Machine-learning estimates, not calculations

## HfZrO4 in Pc, As on Hf's site next to C on O's site, an ordered alloy
estimated HSE06 results
binding energy (positive if they attract) (Fermi level at the host's own trapped hole's level): 0.28 eV

## 4H-SiC, (Cd_C + Mn_i) complex
ML-predicted HSE06 results
binding energy (positive if they attract) (Cd_C(-1) + Mn_i(+1) → Cd_C–Mn_i(0)): 2.32 eV

## α-quartz SiO2 in P3221, interstitial Na next to interstitial vanadium (V, which isn't a vacancy)
estimated HSE06 results
binding energy (positive if they attract) (Na_i(+1) + vanadium_i(0) → Na_i–vanadium_i(+1)): 0.45 eV

## alpha-Al2O3 in R-3c, No. 167, (Cu_Al + F_O) complex
ML-HSE06 results
binding energy (positive if they attract) (Cu_Al(-1) + F_O(+1) → Cu_Al–F_O(0)): 1.08 eV

## m-HfO2, (Li_Hf + Cu_i) complex
surrogate HSE06 results
binding energy (positive if they attract) (Fermi level at the host's own trapped hole's level): 0.36 eV

## α-GaN, (I_N + Ta_Ga) complex
ML-estimated HSE06 results
binding energy (positive if they attract) (Fermi level at mid-gap): -1.59 eV

## monoclinic ZrO2 in P2_1/c, No. 14, (F_O + Fe_i) complex
ML-HSE06 results
binding energy (positive if they attract) (F_O(0) + Fe_i(-1) → F_O–Fe_i(-1)): 0.6 eV